Estimates, from a fitted model

Columns: ML-estimated melting point [kelvin]; ML-estimated atomic volume Ω [Å³]; ML-estimated polycrystalline bulk modulus [gigapascals]; ML-estimated formation enthalpy per atom [eV/atom]
Ni$_{4}$Al: 1528 11.26 178 -0.35
Tl$_{3}$SbBr$_{6}$: 590 33.5 16.9 -0.80
Eu3Rh4: 1438 20.4 94 -0.52
NaH$_{2}$C$_{3}$S (P$\bar{1}$): 550 13.00 14.8 -0.10
NiAu2: 1302 14.87 174 0.03
Li$_{2}$LaI$_{5}$: 807 34.2 19.5 -1.57
Sm$_{4}$EuMn$_{2}$Re$_{2}$O$_{15}$: 1762 12.66 157 -2.89
CuMoO$_{3}$: 1286 11.23 135 -1.57
TbY: 1542 32.4 40.1 -0.07
Sm$_{26}$Sn$_{9}$Pd$_{8}$ (P4/mbm): 1409 27.3 60 -0.79
Cs$_{2}$SeI$_{6}$: 714 42.6 12.3 -0.77
HfNbFeCl$_{11}$: 634 25.6 14.9 -1.57
cesium neodymium aluminum chloride (Cs9Nd3AlCl21): 978 35.2 16.6 -2.43
Li17Ge4: 975 16.09 27.8 -0.33
Al$_{16}$Mo$_{6}$Au: 1672 15.35 145 -0.31
MnV$_{2}$FeO$_{8}$: 1381 12.91 95 -2.16
GdAl: 1540 24.3 60 -0.48
MgAs$_{2}$: 1026 23.9 41.1 -0.41
LiAl$_{2}$: 955 17.39 59 -0.11
NdN$_{3}$: 1232 14.56 79 -0.55
Ce3PrIn intermetallic: 1119 32.9 35.9 -0.34
SnGe$_{6}$S$_{8}$: 791 22.7 28.7 -0.36
Y2Pt: 1742 25.0 80 -0.94
SrAs$_{2}$: 1307 25.9 41.6 -0.82